These calculated values have been blurred a little, so none is exact

Q: What does approximate HSE06 give for Ca on the Zr sublattice paired with Ga at a site normally held by Zr at nearest-neighbour distance in monoclinic ZrO2 (remark: the host may rearrange around Ca_Zr–Ga_Zr(-1))?
A: The transition level above valence band (-1/-3) is 1.97 eV.